ML estimates for materials that may not exist (not simulated directly).

We ran ML-r2SCAN+rVV10 on Cs6SBr4 (space group R-3c, rhombohedral) and found that its effective hole mass is 14.7 m₀.